Machine-learning estimates, not calculations

With ML-r²SCAN, we obtain for diffusion of interstitial Sn in zircon-type ZrSiO4 (space group I41/amd) (+2 charge state) a migration barrier of 0.66 eV.

With ML-r²SCAN, we obtain for diffusion of interstitial In in 4H-carborundum (space group P63mc) (neutral) a migration barrier of 1.41 eV.

With estimated r²SCAN, we obtain for migration of the N_{O}–Vac_{O} pair in wurtzite beryllium monoxide (space group P63mc) (+3 charge state) a migration barrier of 2.37 eV.

With ML-r²SCAN, we obtain for diffusion of interstitial As in rutile titanium(IV) oxide (space group P42/mnm) (-1 charge state) a migration barrier of 1.09 eV.

Calculations on migration of the Ni_{B}–Vac_{B} pair in zincblende boron monoarsenide (space group F-43m) (+2 charge state) with ML-r²SCAN yield a migration barrier of 3.71 eV.

With ML-predicted r²SCAN, we obtain for diffusion of interstitial B in zinc telluride (neutral) a migration barrier of 0.74 eV.

Calculations on diffusion of interstitial Mn in zinc monoxide (+1 charge state) with ML-predicted r²SCAN yield a migration barrier of 0.66 eV.

Calculations on Sb migration by the interstitial mechanism in ZrO2 (space group P21/c) (monoclinic, charge +1) with ML-estimated r²SCAN yield a migration barrier of 2.28 eV.

Calculations on diffusion of interstitial Re in ordered zincblende GaInAs2 (space group P-4m2) (neutral) with surrogate HSE06 yield a migration barrier of 0.68 eV.

With estimated HSE06, we obtain for diffusion of interstitial Ba in aluminium nitride (+2 charge state) a migration barrier of 1.18 eV.

Calculations on Hf migration by the interstitial mechanism in CdTe (space group F-43m) (zinc-blende, charge +2) with ML-estimated HSE06 yield a migration barrier of 1.27 eV.

With ML-estimated HSE06, we obtain for In migration by the interstitial mechanism in SnO2 (space group P42/mnm) (rutile, charge +1) a migration barrier of 0.72 eV.

With ML-r²SCAN, we obtain for W migration by the interstitial mechanism in ZnS (space group F-43m) (zinc-blende, charge +1) a migration barrier of 1.04 eV.

Calculations on diffusion of interstitial vanadium in gallium monophosphide (+2 charge state) with estimated HSE06 yield a migration barrier of 1.5 eV.

Calculations on diffusion of interstitial H in rhombohedral lithium metatantalate (space group R3c) (-1 charge state) with ML-estimated r²SCAN yield a migration barrier of 0.71 eV.

Calculations on diffusion of interstitial Co in rhombohedral lanthanum aluminium oxide (space group R-3c) (+2 charge state) with ML-estimated HSE06 yield a migration barrier of 2.37 eV.

With ML-r²SCAN, we obtain for migration of the Ga_{N}–Vac_{N} pair in orthorhombic disilicon dinitride oxide (space group Cmc21) (+1 charge state) a migration barrier of 4 eV.

Calculations on diffusion of interstitial N in tetragonal tin(II) oxide (space group P4/nmm) (-3 charge state) with estimated r²SCAN yield a migration barrier of 1.32 eV.

With ML-estimated r²SCAN, we obtain for diffusion of interstitial Cu in magnesium monoxide (+2 charge state) a migration barrier of 0.51 eV.

With ML-predicted r²SCAN, we obtain for Zr migration by the vacancy mechanism in ZnSe (space group F-43m) (zinc-blende, on Zn's site, paired with a vacancy of Zn, charge 0) a migration barrier of 1.59 eV.

Calculations on migration of the Ga_{O}–Vac_{O} pair in α-quartz germanium(IV) oxide (space group P3121) (-1 charge state) with ML-HSE06 yield a migration barrier of 3.32 eV.

With ML-r²SCAN, we obtain for migration of the Cr_{Ge}–Vac_{Ge} pair in germanium (+1 charge state) a migration barrier of 1.07 eV.